Learned estimates of DFT results for real and hypothetical materials (not first-principles results)

With ML-TASK, we obtain for orthorhombic N2P (Pnma) a predicted band-gap energy of 4.61 eV.
With ML-PBEsol, we obtain for trigonal Ir3Mg2Zn (P-3m1) a predicted band-gap energy of 0.00 eV.
Calculations on monoclinic KTiZn5 (P2/m) with ML-r²SCAN yield a predicted band-gap energy of 0.00 eV.
With ML-r²SCAN, we obtain for tetragonal Mg2NiPtSi2Zr2 (P-4m2) a predicted band-gap energy of 0.00 eV.